ML estimates (not calculations)

InK₅Se₄ (space group Pmn2₁, #31) was studied in ML-r2SCAN+SOC, where its linear-in-k valence-band spin-splitting parameter equals 0.1054 eV Å.
Within ML-r2SCAN+SOC, NdAsO₃ (space group P2₁/m, #11) is found to have a linear-in-k valence-band spin-splitting parameter of 0.0000 eV Å.